Values estimated by a neural network for real and hypothetical materials.

ML-HSE06, on the structure from r2SCAN run on KBiP2O7 [No. 5] finished: HSE06 electronic dielectric constant = 2.89
ML-HSE06 + spin-orbit coupling run on In0.375Al0.625N/Cd0.1875Zn0.8125O on ZnO(0001) (remark: this method failed a lab check) finished: conduction-band offset (second layer minus the first layer) = -0.47 eV
ML-r2SCAN+rVV10 run on PSeBr [No. 14] finished: average electron effective mass = 0.92 m_e
ML-r2SCAN with HSE06 band edges run on Ag2Al2SeS3 [No. 5], chlorine-for-sulfur substitution (Cl_S), under the most favorable growth conditions for the defect (remark: further charges may be stable) finished: formation energy for EF in the middle of the band gap = 0.86 eV